| formula | functional | remark | hole barrier from the first layer into the second layer [eV] |
|---|---|---|---|
| interface of GaSb with GaAs0.0625Sb0.9375 (substrate: CdS0.5625Te0.4375(110)) | ML-HSE06 with spin–orbit coupling | this method failed a lab check | 0.00 |
| In0.125Al0.3125Ga0.5625Sb/In0.5Al0.5P on In0.8125Ga0.1875P(001) | ML-HSE06 with spin–orbit coupling | this method failed a lab check | 1.51 |
| interface of In0.75Al0.25As with In0.1875Al0.3125Ga0.5As0.8125P0.1875 (substrate: GaAs(001)) | ML-HSE06 with spin–orbit coupling | this method failed a lab check | 0.33 |
| interface of GaAs0.5Sb0.5 with In0.125Ga0.875As0.4375P0.5625 (substrate: GaP0.75Sb0.25(001)) | ML-HSE06 with spin–orbit coupling | this method failed a lab check | 0.91 |
| GaAs0.6875Sb0.3125/Al0.5625Ga0.4375As on GaAs(001) | ML-HSE06 with spin–orbit coupling | this method failed a lab check | 0.82 |
| Al0.75Ga0.25As0.5625Sb0.4375/GaSb on GaAs0.375Sb0.625(110) | ML-HSE06 with spin–orbit coupling | this method failed a lab check | -0.82 |
| interface of Al0.1875Ga0.8125N with In0.1875Al0.5625Ga0.25N (substrate: ZnO(10−10)) | ML-HSE06 with spin–orbit coupling | this method failed a lab check | 0.08 |
| interface of In0.5Ga0.5Sb with In0.75Al0.25As (substrate: GaSb(001)) | ML-HSE06 with spin–orbit coupling | this method failed a lab check | 0.79 |